Estimates for ideal, clean interfaces

With ML-predicted r²SCAN+rVV10, we obtain for Fd-3m Ge(100) on P63mc InN(10-10) a work of separation W_sep of 1.64 J/m^2.
Calculations on Fd-3m MgCu2(100) on Fmmm Cs2P3(001) with ML-predicted r²SCAN+rVV10 (remark: this method failed a lab check: work of separation) yield a work of separation W_sep of 0.36 J/m^2.
With ML-predicted r²SCAN+rVV10, we obtain for a Ni2B (110) [I4/mcm]/PtAl (100) [P213] junction a work of separation W_sep of 3.59 J/m^2.
Calculations on a Nb3Pt (110) [Pm-3n]/Ti (10-11) [P63/mmc] junction with ML-predicted r²SCAN+rVV10 yield a work of separation W_sep of 4.77 J/m^2.
Calculations on a PtCoO2 (01-12) [R-3m]/NbO (110) [Pm-3m] junction with ML-predicted r²SCAN+rVV10 yield a work of separation W_sep of 2.5 J/m^2.
With ML-predicted r²SCAN+rVV10, we obtain for a MoSi2 (101) [I4/mmm]/CuInTe2 (110) [I-42d] junction (remark: this method failed a lab check: work of separation) a work of separation W_sep of 1.41 J/m^2.
Calculations on an ErAs (100) [Fm-3m]/NbSi2 (0001) [P6222] junction with ML-predicted r²SCAN+rVV10 yield a work of separation W_sep of 1.89 J/m^2.
With ML-predicted r²SCAN+rVV10, we obtain for a Ta3AlC2 (0001) [P63/mmc]/CeO2 (110) [Fm-3m] junction (remark: this method failed a lab check: work of separation) a work of separation W_sep of 2.88 J/m^2.
With ML-predicted r²SCAN+rVV10, we obtain for I41/amd Mo2N(001) on P42/mnm MgSb2O6(100) (remark: this method failed a lab check: work of separation) a work of separation W_sep of 2.67 J/m^2.
Calculations on P63/mmc Ta3AlC2(0001) on Fm-3m Pt(100) with ML-predicted r²SCAN+rVV10 yield a work of separation W_sep of 6.71 J/m^2.
Calculations on a Li (110) [Im-3m]/Rb2PtCl6 (110) [Fm-3m] junction with ML-predicted r²SCAN+rVV10 (remark: this method failed a lab check: work of separation) yield a work of separation W_sep of 1.84 J/m^2.
Calculations on a HfMo2 (111) [Fd-3m]/MgSe (100) [Fm-3m] junction with ML-predicted r²SCAN+rVV10 (remark: this method failed a lab check: work of separation) yield a work of separation W_sep of 1.82 J/m^2.
With ML-predicted r²SCAN+rVV10, we obtain for Im-3m K(100) on Pm-3m LaCd(110) a work of separation W_sep of 0.54 J/m^2.
Calculations on a WSi2 (001) [I4/mmm]/Sc5Ge3 (10-10) [P63/mcm] junction with ML-predicted r²SCAN+rVV10 yield a work of separation W_sep of 3.52 J/m^2.
With ML-predicted r²SCAN+rVV10, we obtain for Sr (111) bonded to YSi (111) (CrB type) (remark: this method has passed no lab check, and failed one on pairs that react) a work of separation W_sep of 1.16 J/m^2.
Calculations on F-43m AlP(110) on Pnnm PtO2(100) with ML-predicted r²SCAN+rVV10 yield a work of separation W_sep of 2.81 J/m^2.
With ML-predicted r²SCAN+rVV10, we obtain for a HfC (100) [Fm-3m]/GeO2 (01-11) [P3121] junction (remark: this method failed a lab check: work of separation) a work of separation W_sep of 1.87 J/m^2.
Calculations on P42/mnm SnO2(100) on C2/m As2Te3(201) with ML-predicted r²SCAN+rVV10 yield a work of separation W_sep of 0.31 J/m^2.
Calculations on P4/mmm FePt(100) on Fm-3m LaH2(110) with ML-predicted r²SCAN+rVV10 yield a work of separation W_sep of 2.46 J/m^2.
With ML-predicted r²SCAN+rVV10, we obtain for a LaMg3 (100) [Fm-3m]/Mg (0001) [P63/mmc] junction a work of separation W_sep of 1.39 J/m^2.
With ML-predicted r²SCAN+rVV10, we obtain for Fm-3m PmPo(100) on P63/mmc La(0001) a work of separation W_sep of 1.53 J/m^2.
With ML-predicted r²SCAN+rVV10, we obtain for Fm-3m Rh(100) on P-3m1 Co2AlSi2(01-11) a work of separation W_sep of 5.22 J/m^2.
Calculations on P4/mcc NbTe4(111) on F-43m InSb(111)A with ML-predicted r²SCAN+rVV10 (remark: this method failed a lab check: work of separation) yield a work of separation W_sep of 1 J/m^2.
Calculations on Ca (111) bonded to Nb2C (01−12) (anti-CdI2 type) with ML-predicted r²SCAN+rVV10 (remark: this method has passed no lab check, and failed one on pairs that react) yield a work of separation W_sep of 2.04 J/m^2.